Ag3RuCl2F6 (C2/m); ML-hybrid DFT (HSE06); estimated band-gap energy 1.23 eV